Surrogate-model predictions

cubic CdSe (100) covered by rhombohedral HgIn (10-14) by surrogate r2SCAN+rVV10 (remark: this method failed a lab check: work of separation) -> work of separation (WoS) 0.8 J m⁻²